Machine-learning estimates, not calculations

At the estimated r2SCAN level, Ta migration by the vacancy mechanism in In2O3 (Ia-3) (bixbyite, on In's site, paired with a vacancy of In, charge -3) shows a migration energy of 2.74 eV.